These calculated values have been blurred a little, so none is exact.

The short answer is that the approximate r2SCAN+rVV10 with HSE06 band edges valence offset (film less substrate) for P3221 SiO2(01-11) on Fm-3m PbS(110) is about -3.61 eV.
Method: approximate r2SCAN+rVV10 with HSE06 band edges; property: valence offset (film less substrate); structure: Fd-3m La2Hf2O7(110) on P21/c Ca3WO6(010); value: 0.36 eV.
Going by approximate r2SCAN+rVV10 with HSE06 band edges, the valence offset (film less substrate) for Cu<sub>2</sub>HgSiTe<sub>4</sub> (110) deposited on ScAlN<sub>2</sub> (110) [wurtzite (10-10)] should be 0.98 eV.
Going by approximate r2SCAN+rVV10 with HSE06 band edges, the valence offset (film less substrate) for R-3m RbNdSe2(10-14) on I-42d CuGaTe2(110) (remark: 4f levels left out) should be about -1.25 eV.
In the case of C2/m SrBi2O4(100) on Cmc21 Y3GaO6(110), the valence offset (film less substrate) from approximate r2SCAN+rVV10 with HSE06 band edges is about 0.82 eV.
The predicted valence offset (film less substrate) for Cu<sub>2</sub>CdSnS<sub>4</sub> (001) deposited on LaN (100), using approximate r2SCAN+rVV10 with HSE06 band edges, is about -0.26 eV.
For LaYO<sub>3</sub> (110) deposited on CaMg<sub>2</sub>N<sub>2</sub> (0001), the valence offset (film less substrate) expected from approximate r2SCAN+rVV10 with HSE06 band edges is -1.98 eV.
The approximate r2SCAN+rVV10 with HSE06 band edges data give the valence offset (film less substrate) for hexagonal BN (0001) deposited on AcOCl (001) as about 1.2 eV.
The approximate r2SCAN+rVV10 with HSE06 band edges value of the valence offset (film less substrate) for cubic C (111) deposited on Cs<sub>2</sub>TeCl<sub>6</sub> (111) is -1.17 eV.
Property: valence offset (film less substrate); system: C2/m CuNbO3(021) on P4/nmm NaMgAs(101); approximate r2SCAN+rVV10 with HSE06 band edges value: -1.9 eV.
The value we adopt for the approximate r2SCAN+rVV10 with HSE06 band edges valence offset (film less substrate) of MoSe<sub>2</sub> (0001) deposited on Ag<sub>2</sub>ZnSnS<sub>4</sub> (001) is about -0.35 eV.
Note that the approximate r2SCAN+rVV10 with HSE06 band edges valence offset (film less substrate) for Li<sub>3</sub>TaO<sub>4</sub> (001) deposited on NbRuSb (100) is about -2.9 eV.
In this work, the valence offset (film less substrate) for La<sub>2</sub>Si<sub>2</sub>O<sub>7</sub> (011) deposited on BiAlO<sub>3</sub> (11-20) at the approximate r2SCAN+rVV10 with HSE06 band edges level is -0.8 eV.
Turning to Pbcm CaNb2O4(100) on Fm-3m PbS(100), the approximate r2SCAN+rVV10 with HSE06 band edges valence offset (film less substrate) amounts to about 0.49 eV.
